Machine-learning estimates, not calculations

With ML-HSE06, we obtain for Na substituting for Hf adjacent to Li in an interstitial position in monoclinic HfO2 (P21/c) an E_bind for (Na_Hf–Li_i)′′ formed from Na_Hf′′′ + Li_i^{•} (positive if bound) of 1.47 eV.